Estimated by a model fitted to DFT

With surrogate r2SCAN, we obtain for Ti diffusing interstitially in 3C-silicon carbide (F$\bar{4}$3m, cubic) (neutral) a migration barrier of 2.27 eV.